Calculated results with some random noise added

crystal	symmetry	case	theory	binding energy in the neutral charge state [eV]
wurtzite BeO	P63mc	fluorine substituting for oxygen paired with a hydrogen interstitial	approximate HSE06	5.47